Approximate values from a learned model for possibly hypothetical materials.

a-Ga25Ge35Sb40 by ML-r²SCAN (remark: a learned potential made the glass) → static dielectric constant 24.6
a-Zr0.61Sr0.39O0.598N0.675 by ML-r²SCAN (remark: a learned potential made the glass) → static dielectric constant 20.4
amorphous 43MgO-40TiO2-17SiO2 (mol%) by ML-r²SCAN (remark: a learned potential made the glass) → static dielectric constant 14.6
amorphous 78.8ZnO-13.3Al2O3-7.9Ga2O3 (mol%) by ML-r²SCAN (remark: a learned potential made the glass) → static dielectric constant 11.1